Please note that all values here are machine-learned estimates of the indicated method's results, not actual calculations or measurements. Some random noise has been added.

Applied to the Sr(001)/rock salt-type ZrC(001) junction incorporating S at an areal density of 13.2 nm^-2 (remark: this method has passed no lab check, and failed one on pairs that react), estimated r2SCAN+rVV10 gives the work of separation after relaxation as 0.49 J/m2.
Estimated relaxed separation energy per unit area for Hf(0001) deposited over C impurities at 5.2e14 cm⁻² on ZrO2(210) (polar orthorhombic hafnia structure) (remark: not checked against measurements) (estimated r2SCAN): 1.4 J/m2.
The entry for Pb(001) bonded to FeSi-type RhSi(110) with Cl at 8.6 atoms per nm² in between (remark: not checked against measurements) records the estimated r2SCAN relaxed adhesion energy (work per area to split the interface, minimized over which surface keeps the impurity) as 0.3 J/m².
For reference, the estimated r2SCAN+rVV10 relaxed interfacial work of separation for WSi2(001) (molybdenum disilicide structure) coated with Ag(001), with Zr impurities at 8.7e14 cm⁻² at the boundary (remark: this method has passed no lab check, and failed one on pairs that react) is 3.3 J/m2.
Density functional theory with estimated r2SCAN puts the relaxed work of separation (impurity left on the energetically preferred surface) for TiAl(101) on polar orthorhombic hafnia-type ZrO2(210) with Cl at a dose of 6.0e14 cm^-2 between them (remark: not checked against measurements) at about 0.2 J/m2.
At the estimated r2SCAN level, the relaxed adhesion energy (work per area to split the interface, minimized over which surface keeps the impurity) for AgMg(110) in contact with N-ended ε-Fe2N-type Ta2N(11-21) across an interface containing an amount of S equivalent to 0.50 ML (remark: not checked against measurements) is 1.4 J/m2.
